Calculated results with some random noise added

{"formula": "4H-SiC", "case": "S_C–Ti_Si complex", "xc": "approximate HSE06", "(+2/+1) charge transition level above the VBM [eV]": 1.1}